# Surrogate-model predictions for materials that may not exist

When monoclinic Zr₃Pt₂Ag₇ in P2₁/m is calculated with ML-DFT-r2SCAN, the D_calc is 11 g/cc.
When Zn8W3MoTc4O24 in R-3 is calculated with ML-r2SCAN+U, the volume per atom is 11 A^3/atom.
We ran ML-DFT-r2SCAN on Co2Ni3Y3 in Pbam and found that its D_calc is 6.8 g/cc.
When monoclinic Zr₉Cu₂Tc₄ in Cm is calculated with ML-r2SCAN+rVV10, the average sound speed v_avg is 2.6 km/s.
When tetragonal V₃CoSc₂ in P4/mmm is calculated with ML-DFT-r2SCAN, the real dielectric function ε1(633 nm) is 4.
We ran ML-DFT-r2SCAN on orthorhombic Sc₃Ca in Immm and found that its R at λ = 633 nm is 55 %.
When orthorhombic ScMnAsS in P2₁2₁2 is calculated with ML-DFT-r2SCAN, the maximum magnetic moment on an individual atom is 4 Bohr magnetons.
When Pr5MnBi2Ru2 in P1 is calculated with ML-DFT-r2SCAN, the imaginary dielectric function ε2 (interband only) at 0.75 eV is 31.